Machine-learning estimates, not calculations

## antiferrodistortive SrTiO3, scandium–carbon defect pair (Sc_Ti–C_Sr)
ML-estimated HSE06 hybrid DFT results
pair binding energy for C_Sr••• + Sc_Ti′ → (C_Sr-Sc_Ti)•• (positive means attraction): 0.39 eV

## TaN (space group P-6m2), W migration by the vacancy mechanism, WC-type, on N's site, paired with a vacancy of N
estimated r2SCAN meta-GGA results
migration barrier: 4.85 eV